# Neural-network predictions for real and hypothetical materials (not simulated directly)

[ML-r2SCAN meta-GGA] VSb2 on BAs(110): specific interface energy γ_i = 1.3 J m⁻²
[ML-r2SCAN meta-GGA] CuS on Si(110), with segregated Al: specific interface energy γ_i = 0.0 J m⁻²
[ML-r2SCAN meta-GGA] Si (110) with a PtTe overlayer: specific interface energy γ_i = 0.0 J m⁻²
[ML-r2SCAN meta-GGA] AlN (000-1) with an Au2Pb overlayer: specific interface energy γ_i = 1.6 J m⁻²